Estimates for ideal, clean interfaces

We ran surrogate r2SCAN+rVV10 on Cmcm CaSO$_{4}$ (010) grown on R$\bar{3}$m Ba$_{2}$NF (01$\bar{1}$2) and found that its work per unit area to separate the interface into two free surfaces is 0.29 J/m^2.
When P63/mmc PtSn(10-10) on P42/mnm CoF2(100) is calculated with surrogate r2SCAN+rVV10 (remark: this method failed a lab check: work of separation), the work per unit area to separate the interface into two free surfaces is 0.59 J/m^2.
When Fm-3m VH2(111) on R-3c InF3(01-12) is calculated with surrogate r2SCAN+rVV10 (remark: this method failed a lab check: work of separation), the work per unit area to separate the interface into two free surfaces is 1.44 J/m^2.
When Pm$\bar{3}$m MgPd (110) grown on P6$_{3}$/mmc Ti$_{3}$AlC$_{2}$ (0001) is calculated with surrogate r2SCAN+rVV10, the work per unit area to separate the interface into two free surfaces is 3.31 J/m^2.
When P4$_{1}$32 Nb$_{3}$Al$_{2}$C (100) grown on P$\bar{6}$m2 MoP (10$\bar{1}$0) is calculated with surrogate r2SCAN+rVV10, the work per unit area to separate the interface into two free surfaces is 3.26 J/m^2.
When Fm$\bar{3}$m ScB$_{12}$ (110) grown on Pna2$_{1}$ LiB$_{3}$O$_{5}$ (100) is calculated with surrogate r2SCAN+rVV10 (remark: this method failed a lab check: work of separation), the work per unit area to separate the interface into two free surfaces is 1.67 J/m^2.
We ran surrogate r2SCAN+rVV10 on Fm$\bar{3}$m Pd (110) grown on Fd$\bar{3}$m Ge (100) (remark: this method failed a lab check: work of separation) and found that its work per unit area to separate the interface into two free surfaces is 4.25 J/m^2.
We ran surrogate r2SCAN+rVV10 on P21/c SrBiO3(010) on Ia-3 Y2O3(110) and found that its work per unit area to separate the interface into two free surfaces is 1.22 J/m^2.
When Cmcm CaAg(111) on Cmcm TaB(111) is calculated with surrogate r2SCAN+rVV10, the work per unit area to separate the interface into two free surfaces is 2.29 J/m^2.
We ran surrogate r2SCAN+rVV10 on Fm-3m HoAs(100) on Fm-3m Cu(110) and found that its work per unit area to separate the interface into two free surfaces is 1.9 J/m^2.
When P6$_{3}$/mmc Nb$_{2}$AlC (0001) grown on P6$_{3}$/mmc Cd (0001) is calculated with surrogate r2SCAN+rVV10, the work per unit area to separate the interface into two free surfaces is 3.43 J/m^2.
We ran surrogate r2SCAN+rVV10 on the interface between Sr (111) and TiO2-terminated SrTiO$_{3}$ (001) (cubic perovskite structure) (remark: this method failed a lab check: a work of adhesion's change between two substrates) and found that its reversible work per unit area to separate the interface into two free surfaces is 2.09 J/m^2.
When Fm$\bar{3}$m Ag (100) grown on P2$_{1}$/c MoO$_{2}$ (10$\bar{1}$) is calculated with surrogate r2SCAN+rVV10, the work per unit area to separate the interface into two free surfaces is 0.94 J/m^2.
When P6$_{3}$/mmc Hf$_{3}$Al$_{3}$C$_{5}$ (0001) grown on P6$_{3}$/mmc Cd (10$\bar{1}$0) is calculated with surrogate r2SCAN+rVV10, the work per unit area to separate the interface into two free surfaces is 1.97 J/m^2.
When P4/mbm Hf$_{3}$Si$_{2}$ (111) grown on P4/mmm NbRu (111) is calculated with surrogate r2SCAN+rVV10, the work per unit area to separate the interface into two free surfaces is 4.46 J/m^2.
When Pm$\bar{3}$m TmTl (100) grown on R$\bar{3}$m Y$_{2}$C (0001) is calculated with surrogate r2SCAN+rVV10, the work per unit area to separate the interface into two free surfaces is 2.34 J/m^2.
We ran surrogate r2SCAN+rVV10 on P6$_{3}$/mmc Ti$_{3}$Al (10$\bar{1}$0) grown on Cmcm ZrSi (001) and found that its work per unit area to separate the interface into two free surfaces is 3.25 J/m^2.
When R$\bar{3}$ BiI$_{3}$ (01$\bar{1}$2) grown on Fm$\bar{3}$m PbF$_{2}$ (111) is calculated with surrogate r2SCAN+rVV10, the work per unit area to separate the interface into two free surfaces is 0.43 J/m^2.
We ran surrogate r2SCAN+rVV10 on Fm$\bar{3}$m Yb (111) grown on F$\bar{4}$3m Li$_{2}$AgSb (100) (remark: this method failed a lab check: work of separation) and found that its work per unit area to separate the interface into two free surfaces is 1.36 J/m^2.
When Immm Nb$_{3}$B$_{4}$ (001) grown on Pm$\bar{3}$m BaNbO$_{3}$ (110) is calculated with surrogate r2SCAN+rVV10, the work per unit area to separate the interface into two free surfaces is 2.46 J/m^2.
We ran surrogate r2SCAN+rVV10 on Pm-3n V3Sn(100) on R-3m HgIn(01-12) and found that its work per unit area to separate the interface into two free surfaces is 2.18 J/m^2.
We ran surrogate r2SCAN+rVV10 on P$\bar{6}$m2 ZrTe (10$\bar{1}$0) grown on I$\bar{4}$2m Cu$_{2}$CdSnTe$_{4}$ (101) (remark: this method failed a lab check: work of separation) and found that its work per unit area to separate the interface into two free surfaces is 0.33 J/m^2.
When the interface between Ni (001) and B-terminated MgB$_{2}$ (0001) (aluminium diboride structure) is calculated with surrogate r2SCAN+rVV10 (remark: this method has passed no lab check, and failed one on pairs that react), the reversible work per unit area to separate the interface into two free surfaces is 5.28 J/m^2.
We ran surrogate r2SCAN+rVV10 on Fm$\bar{3}$m NbN (100) grown on Pbcn FeAl$_{3}$Si$_{2}$ (100) and found that its work per unit area to separate the interface into two free surfaces is 1.82 J/m^2.
We ran surrogate r2SCAN+rVV10 on Imm2 Cu$_{2}$SnTe$_{3}$ (010) grown on Fm$\bar{3}$m ThGe (100) and found that its work per unit area to separate the interface into two free surfaces is 1.09 J/m^2.
When Pm$\bar{3}$m Sc$_{3}$InN (100) grown on R$\bar{3}$c Cr$_{2}$O$_{3}$ (10$\bar{1}$1) is calculated with surrogate r2SCAN+rVV10 (remark: this method failed a lab check: work of separation), the work per unit area to separate the interface into two free surfaces is 3.82 J/m^2.
We ran surrogate r2SCAN+rVV10 on the interface between La (001) and MgAl$_{2}$O$_{4}$ (001) (spinel structure) (remark: this method failed a lab check: a work of adhesion's change between two substrates) and found that its reversible work per unit area to separate the interface into two free surfaces is 0.72 J/m^2.
We ran surrogate r2SCAN+rVV10 on Pm$\bar{3}$m TaIr$_{3}$ (110) grown on I4/mmm Pt$_{2}$Si (112) and found that its work per unit area to separate the interface into two free surfaces is 4.83 J/m^2.
We ran surrogate r2SCAN+rVV10 on P4/nmm ZrS (001) grown on P4$_{2}$/mmc PtS (110) (remark: this method failed a lab check: work of separation) and found that its work per unit area to separate the interface into two free surfaces is 0.98 J/m^2.
When P-6m2 WC(10-10) on R-3m Ba2PCl(10-14) is calculated with surrogate r2SCAN+rVV10 (remark: this method failed a lab check: work of separation), the work per unit area to separate the interface into two free surfaces is 1.54 J/m^2.
When Pm$\bar{3}$m ZrRh$_{3}$ (111) grown on I4/mcm Ni$_{2}$B (110) is calculated with surrogate r2SCAN+rVV10, the work per unit area to separate the interface into two free surfaces is 4.3 J/m^2.
When Fm$\bar{3}$m PtIn$_{2}$ (111) grown on P6$_{3}$mc CdSe (11$\bar{2}$0) is calculated with surrogate r2SCAN+rVV10 (remark: this method failed a lab check: work of separation), the work per unit area to separate the interface into two free surfaces is 0.78 J/m^2.